Surrogate-model predictions

Within ML-estimated r2SCAN, interstitial Cr diffusion in hexagonal SiC [P6_3mc, No. 186] (4H, q=+3) is found to have a migration barrier of 3.12 eV. Within ML-predicted r2SCAN, W migration by the interstitial mechanism in Ge [Fd-3m] (diamond-cubic, charge +3) is found to have a migration barrier of 1.4 eV. Interstitial O diffusion in cubic GaAs [F-43m, No. 216] (zinc-blende, q=0) was studied in ML-estimated r2SCAN, where its migration barrier equals 1.96 eV. Migration of the W_In–Vac_In pair in cubic In2O3 [Ia-3, No. 206] (bixbyite, q=0) was studied in ML-predicted r2SCAN, where its migration barrier equals 3.3 eV. Within ML-predicted HSE06, interstitial Si diffusion in monoclinic ordered Hf0.5Zr0.5O2 [Pc, No. 7] (ordered ferroelectric, q=+2) is found to have a migration barrier of 1.72 eV. Nb migration by the vacancy mechanism in Al2O3 [R-3c] (corundum, on Al's site, paired with a vacancy of Al, charge -1) was studied in ML-predicted r2SCAN, where its migration barrier equals 2.78 eV.